Surrogate-model predictions

* NbTe2(10-1) [C2/m]/MnPt(101) [P4/mmm] junction: ML-predicted r2SCAN+rVV10 work of separation 1.16 J/m²
* HfGeTe4(010) [Cmc21]/TlBr(110) [Pm-3m] junction: ML-predicted r2SCAN+rVV10 work of separation 0.25 J/m²
* Mg(0001) [P63/mmc]/Bi2Ru2O7(111) [Fd-3m] junction: ML-predicted r2SCAN+rVV10 work of separation 3.44 J/m²
* Zr3AlN(001) [Cmcm]/TiCoSb(110) [F-43m] junction: ML-predicted r2SCAN+rVV10 (remark: this method failed a lab check: work of separation) work of separation 3 J/m²
* Ta3AlC2(0001) [P63/mmc]/CeO2(110) [Fm-3m] junction: ML-predicted r2SCAN+rVV10 (remark: this method failed a lab check: work of separation) work of separation 2.88 J/m²
* Cr(100) [Im-3m]/TlCl(100) [Pm-3m] junction: ML-predicted r2SCAN+rVV10 (remark: this method failed a lab check: work of separation) work of separation 0.44 J/m²
* BaAg5(11-21) [P6/mmm]/ZnSnF6(11-20) [R-3] junction: ML-predicted r2SCAN+rVV10 (remark: this method failed a lab check: work of separation) work of separation 1 J/m²
* Sr(111) on Al2O3(01−12) (corundum structure): ML-predicted r2SCAN+rVV10 (remark: this method failed a lab check: a work of adhesion's change between two substrates) work of separation 1.02 J/m²
* IrO2(101) [P42/mnm]/CaSb2O6(10-11) [P-31m] junction: ML-predicted r2SCAN+rVV10 (remark: this method failed a lab check: work of separation) work of separation 1.62 J/m²
* Zr3AlN(001) [Cmcm]/BiScO3(010) [Cc] junction: ML-predicted r2SCAN+rVV10 (remark: this method failed a lab check: work of separation) work of separation 3.45 J/m²
* Pb(001)/thortveitite-type Y2Si2O7(110) stack: ML-predicted r2SCAN+rVV10 (remark: this method failed a lab check: a work of adhesion's change between two substrates) work of separation 0.46 J/m²
* NbP(103) [I41md]/Ta2C(10-10) [P-3m1] junction: ML-predicted r2SCAN+rVV10 work of separation 4.44 J/m²
* Nb6C5(11-1) [C2/m]/Mg(0001) [P63/mmc] junction: ML-predicted r2SCAN+rVV10 work of separation 2.58 J/m²
* Ga2Te5(101) [I4/m]/Sm2O2Se(01-11) [P-3m1] junction: ML-predicted r2SCAN+rVV10 work of separation 0.37 J/m²
* Ir(111)/rock salt-type HfN(001) stack: ML-predicted r2SCAN+rVV10 (remark: this method has passed no lab check, and failed one on pairs that react) work of separation 4.35 J/m²
* Sn(110) [I41/amd]/RbLuO2(10-14) [R-3m] junction: ML-predicted r2SCAN+rVV10 (remark: this method failed a lab check: work of separation) work of separation 0.53 J/m²